# Approximate values from a learned model for materials that may not exist (not first-principles results)

When melt-quenched amorphous SiO$_2$-SnO$_2$-ZrO$_2$-In$_2$O$_3$ (molar ratio 50.8:30.7:12.7:5.8) is calculated with ML-r2SCAN+rVV10 (remark: a learned potential made the glass), the formation energy is -2.51 eV/atom.
We ran an ML model of the study of adsorption in HSE06+D4 (starting from r2SCAN's structures) on the (11-22) surface of Ti5Pb3Ta in P63/mcm and found that its adsorption energy of N by HSE06+D4 is -3.09 eV.
We ran ML-r2SCAN+rVV10 on the Ta$_2$Se(001) (P4/nmm)/Ag$_2$SO$_4$(001) (Fddd) interface (remark: this method failed a lab check) and found that its work of separation is 0.54 J/m².
We ran ML-HSE06, on the structure from r2SCAN+U on MnRh$_2$O$_4$ in Fd$\bar{3}$m and found that its electronic permittivity is 5.97.